# Neural-network predictions for possibly hypothetical materials

SiC0.923 glass (mass density 2.299 g cm⁻³) | ML-r²SCAN+rVV10 (remark: a learned potential made the glass) | tensile modulus: 177 GPa
cobalt-silicon-boron glass (9 at.% Co, 54 at.% Si and 37 at.% B) | ML-r²SCAN (remark: a learned potential made the glass; the modulus is about 15% above a fully relaxed glass's) | tensile modulus: 126 GPa
Si-Al-Y-O glass (cation ratio Si:Al:Y = 58:22:20) | ML-r²SCAN+rVV10 (remark: a learned potential made the glass) | tensile modulus: 85 GPa
Ti-In-Hf-O glass (cation ratio Ti:In:Hf = 50:46:4) | ML-r²SCAN+rVV10 (remark: a learned potential made the glass) | tensile modulus: 116 GPa
amorphous Fe70B22Co8 | ML-r²SCAN (remark: a learned potential made the glass; the modulus is about 15% above a fully relaxed glass's) | tensile modulus: 182 GPa
amorphous Sn58Ga24Mg18 oxide | ML-r²SCAN+rVV10 (remark: a learned potential made the glass) | tensile modulus: 130 GPa
Hf21.3Al18.2O41.8N18.8 glass | ML-r²SCAN+rVV10 (remark: a learned potential made the glass) | tensile modulus: 166 GPa
germanium-tellurium-sulfur glass (5 at.% Ge, 44 at.% Te and 51 at.% S) | ML-r²SCAN+rVV10 (remark: a learned potential made the glass) | tensile modulus: 16.3 GPa
Sn/Hf-doped In2O3 glass (11 cation % Sn and 4 cation % Hf) | ML-r²SCAN+rVV10 (remark: a learned potential made the glass) | tensile modulus: 112 GPa
Zr-Pb-O glass (cation ratio Zr:Pb = 63:37) | ML-r²SCAN+rVV10 (remark: a learned potential made the glass) | tensile modulus: 71 GPa
Sn-Ge-Al-O glass (cation ratio Sn:Ge:Al = 67:17:16) | ML-r²SCAN+rVV10 (remark: a learned potential made the glass) | tensile modulus: 124 GPa
amorphous Ga21Ge22S57 | ML-r²SCAN+rVV10 (remark: a learned potential made the glass) | tensile modulus: 36.0 GPa
germanium-antimony-tellurium glass (53 at.% Ge, 31 at.% Sb and 16 at.% Te) | ML-r²SCAN+rVV10 (remark: a learned potential made the glass) | tensile modulus: 44.1 GPa
Sr-Zr-O glass (cation ratio Sr:Zr = 63:37) | ML-r²SCAN+rVV10 (remark: a learned potential made the glass) | tensile modulus: 71 GPa
amorphous Si89Ni11 oxynitride with 76% N | ML-r²SCAN+rVV10 (remark: a learned potential made the glass) | tensile modulus: 209 GPa
gallium-antimony-selenium glass (11 at.% Ga, 24 at.% Sb and 65 at.% Se) | ML-r²SCAN+rVV10 (remark: a learned potential made the glass) | tensile modulus: 21.7 GPa